According to ML-r²SCAN+rVV10, GaBeAsTe (space group Pna2₁) (at 300 K) has an isotopically pure lattice thermal conductivity of 29 W/(m K).